Si$_4$SnGeTe$_6$Se (#160) | ML-r2SCAN+rVV10 | modulus of rigidity (G) 23 GPa
AgAu$_3$Bi$_2$ (#107) | ML-r2SCAN+rVV10 | modulus of rigidity (G) 17 GPa